Output of a DFT surrogate for known or invented materials (not calculations).

When VAgF6 [P-421m] is calculated with ML-r2SCAN (remark: without LO-TO splitting), the top zone-centre optical mode is 704 cm⁻¹. When orthorhombic Ti2Ge3Si [C222_1, orthorhombic] is calculated with ML-r2SCAN (remark: without LO-TO splitting), the top zone-centre optical mode is 361 cm⁻¹. We ran ML-r²SCAN+U on FrMgVF6 [Imma] (remark: without LO-TO splitting) and found that its top zone-centre optical mode is 607 cm⁻¹. We ran ML-r2SCAN on LiSrMgSiN3 [C2/m] (remark: without LO-TO splitting) and found that its top zone-centre optical mode is 900 cm⁻¹.